Cs2CdSnSe4 (I-42m) by ML-r2SCAN+rVV10 shifted to the HSE06 gap => optical birefringence (λ → ∞) 0.173
K2CeInSi4O12 (C2/c) by ML-r2SCAN+U shifted to the HSE06 gap => optical birefringence (λ → ∞) 0.0159
Rb8Th3AgBr8Cl14 (P-1) by ML-r2SCAN+rVV10 shifted to the HSE06 gap => optical birefringence (λ → ∞) 0.070
Ba4Nb2O9 (R3m) by ML-r2SCAN shifted to the HSE06 gap => optical birefringence (λ → ∞) 0.060
C26H20Sn2O2S4 (P-1) by ML-r2SCAN+rVV10 shifted to the HSE06 gap => optical birefringence (λ → ∞) 0.42
C3H5N3O8 (Cmc2_1) by ML-r2SCAN+rVV10 shifted to the HSE06 gap => optical birefringence (λ → ∞) 0.142
SrMnH9 (P63/mmc) by ML-r2SCAN shifted to the HSE06 gap => optical birefringence (λ → ∞) 0.057
PbFe2F8 (I-42m) by ML-r2SCAN shifted to the HSE06 gap => optical birefringence (λ → ∞) 0.0195